Surrogate-model predictions

Compound; Space group; Case; Functional; Result
zinc-blende GaAs; F-43m; Cd on Ga's site next to Na on Ga's site; ML-predicted HSE06; binding energy (positive = bound) for Fermi energy at mid-gap -0.53 eV
cubic indium monophosphide; No. 216; complex formed by an In interstitial and a F dopant on a P site (In_{i}–F_{P}); ML-HSE06; binding energy (positive = bound) for F_{P}^0 + In_{i}^+ → (F_{P}–In_{i})^+ 1.4 eV
cubic scandium sesquioxide; No. 206; complex formed by a S dopant on an O site and a N dopant on an O site (S_{O}–N_{O}); ML-HSE06; binding energy (positive = bound) for neutral defects 0.37 eV
indium gallium zinc oxide; No. 10; complex formed by a Zr dopant on an In site and a Be dopant on an In site (Zr_{In}–Be_{In}), chemically ordered alloy; ML-estimated HSE06; binding energy (positive = bound) for neutral defects 2.69 eV
wurtzite GaN; P63mc; Cl on N's site next to interstitial Ni; surrogate HSE06; binding energy (positive = bound) for Cl_{N}^2+ + Ni_{i}^+ → (Cl_{N}–Ni_{i})^3+ -1.17 eV
alpha-tin(II) oxide; -; complex formed by a Ti dopant on a Sn site and a N dopant on an O site (Ti_{Sn}–N_{O}); estimated HSE06; binding energy (positive = bound) for Fermi energy at the valence band edge 0.21 eV
cubic diamond (carbon); -; complex formed by a substitutional Sb atom and a substitutional S atom (Sb_{C}–S_{C}); surrogate HSE06; binding energy (positive = bound) for S_{C}^+ + Sb_{C}^+ → (S_{C}–Sb_{C})^2+ -1.83 eV
MgO; Fm-3m; F on O's site next to interstitial N; surrogate HSE06; binding energy (positive = bound) for F_{O}^+ + N_{i}^2+ → (F_{O}–N_{i})^3+ -0.72 eV
CaF2; Fm-3m; Cl on F's site next to Li on Ca's site; ML-predicted HSE06; binding energy (positive = bound) for Cl_{F}^0 + Li_{Ca}^- → (Cl_{F}–Li_{Ca})^- 0.91 eV
cubic zinc telluride; -; complex formed by a Si dopant on a Zn site and an O dopant on a Te site (Si_{Zn}–O_{Te}); estimated HSE06; binding energy (positive = bound) for O_{Te}^0 + Si_{Zn}^0 → (O_{Te}–Si_{Zn})^0 0.81 eV
BN; F-43m; interstitial Cl next to interstitial F; surrogate HSE06; binding energy (positive = bound) for neutral defects 4.48 eV
hafnium(IV) silicate; No. 141; complex formed by an O interstitial and a Be dopant on a Si site (O_{i}–Be_{Si}); ML-HSE06; binding energy (positive = bound) for Be_{Si}^2- + O_{i}^2- → (Be_{Si}–O_{i})^4- -1.36 eV
rutile TiO2; P42/mnm; C on O's site next to Lu on Ti's site; ML-predicted HSE06; binding energy (positive = bound) for C_{O}^+ + Lu_{Ti}^- → (C_{O}–Lu_{Ti})^0 0.13 eV
3C-SiC; F-43m; Y on C's site next to interstitial Li; ML-HSE06; binding energy (positive = bound) for neutral defects 1.83 eV
α-Al2O3; R-3c; B on Al's site next to interstitial H; ML-estimated HSE06; binding energy (positive = bound) for B_{Al}^0 + H_{i}^- → (B_{Al}–H_{i})^- 1.48 eV
quartz-type germanium(IV) oxide; -; complex formed by a Mo dopant on a Ge site and an Al dopant on a Ge site (Mo_{Ge}–Al_{Ge}); ML-predicted HSE06; binding energy (positive = bound) for Al_{Ge}^- + Mo_{Ge}^2+ → (Al_{Ge}–Mo_{Ge})^+ 1.69 eV
monoclinic ZrO2; P21/c; Hf on Zr's site next to S on O's site; ML-estimated HSE06; binding energy (positive = bound) for Hf_{Zr}^0 + S_{O}^2+ → (Hf_{Zr}–S_{O})^2+ -0.03 eV
sphalerite-type cadmium(II) telluride; -; complex formed by an O dopant on a Te site and a Na dopant on a Cd site (O_{Te}–Na_{Cd}); surrogate HSE06; binding energy (positive = bound) for Na_{Cd}^- + O_{Te}^0 → (Na_{Cd}–O_{Te})^- 0.67 eV
ceria (CeO2); -; Cu on Ce's site next to Si on Ce's site; ML-estimated HSE06; binding energy (positive = bound) for Cu_{Ce}^3- + Si_{Ce}^0 → (Cu_{Ce}–Si_{Ce})^3- 0.65 eV
monoclinic gallium sesquioxide; -; complex formed by a Sc dopant on a Ga site and a K dopant on a Ga site (Sc_{Ga}–K_{Ga}); estimated HSE06; binding energy (positive = bound) for K_{Ga}^+ + Sc_{Ga}^0 → (K_{Ga}–Sc_{Ga})^+ 0.18 eV
alpha-quartz SiO2; P3221; As on Si's site next to Li on Si's site; surrogate HSE06; binding energy (positive = bound) for As_{Si}^+ + Li_{Si}^0 → (As_{Si}–Li_{Si})^+ 1.27 eV
2H-moly disulfide; No. 194; complex formed by an interstitial H atom and a Hf dopant on a Mo site (H_{i}–Hf_{Mo}); surrogate HSE06; binding energy (positive = bound) for Fermi energy at the conduction band edge 0.45 eV
tetragonal SrTiO3; I4/mcm; La on Ti's site next to Mo on Sr's site; ML-HSE06; binding energy (positive = bound) for La_{Ti}^- + Mo_{Sr}^2+ → (La_{Ti}–Mo_{Sr})^+ 0.32 eV
rhombohedral lanthanum aluminium oxide; -; complex formed by an interstitial C atom and a N dopant on an O site (C_{i}–N_{O}); surrogate HSE06; binding energy (positive = bound) for neutral defects 2.32 eV